According to ML-DFT-r2SCAN, Y3Zr3CuTe2 (P-62m) has an unscreened plasma frequency of 2.49 eV.
According to ML-DFT-r2SCAN, Pd3GeBi2 (Cmmm) has an unscreened plasma frequency of 5.35 eV.